Estimates for ideal, clean interfaces

Pm-3m HfRu(110) on Fm-3m ScB12(111) by ML-predicted r2SCAN+rVV10 → ideal work of separation (W<sub>sep</sub>) 5.34 J/m²
Fm-3m Ca(100) deposited on R-3m RbYS<sub>2</sub>(10-11) by ML-predicted r2SCAN+rVV10 (remark: this method failed a lab check: work of separation) → ideal work of separation (W<sub>sep</sub>) 0.46 J/m²
I4<sub>1</sub>/amd Zr<sub>9</sub>S<sub>2</sub>(001) deposited on P4/mbm Nb<sub>3</sub>Si<sub>2</sub>(100) by ML-predicted r2SCAN+rVV10 → ideal work of separation (W<sub>sep</sub>) 3.92 J/m²